Compound, Symmetry, System, Method, Defect formation energy without geometry optimisation [eV]
CdSiNP, I2₁2₁2₁, "V_Cd⁰, Cd-rich", ML-r²SCAN, 3.45
Li₆AsS₅Br, Cc, "V_Br⁰, Br-rich", ML-r²SCAN, 3.51
LiSiBS₄, I4̄, "V_Si⁰, Si-rich", ML-r²SCAN, 6.4
CaMg(SO₄)₂, R3̄, "V_O⁰, O-rich", ML-r²SCAN, 3.46
BaRh₂Si₂, Cmcm, "V_Si⁰, Si-rich", ML-r²SCAN, 3.41
Sr4PtO6, R-3c, "neutral Pt vacancy, Pt-rich", ML-r²SCAN, 8.9
Sr₃GeO, Imma, "V_Sr⁰, Sr-rich", ML-r²SCAN, 2.60
Ag₂BeGeS₄, I4̄2m, "V_Ag⁰, Ag-rich", ML-r²SCAN, 0.93
InSnP, P4/nmm, "V_Sn⁰, Sn-rich", ML-r²SCAN+rVV10, 1.43
YCo₂Al₂, I4/mmm, "V_Co⁰, Co-rich", ML-r²SCAN, 1.21
Zr₅Si₃, P6₃/mcm, "V_Si⁰, Si-rich", ML-r²SCAN, 4.33
BaSr₂CaAg₃Ge, P6̄m2, "V_Sr⁰, Sr-rich", ML-r²SCAN, 2.16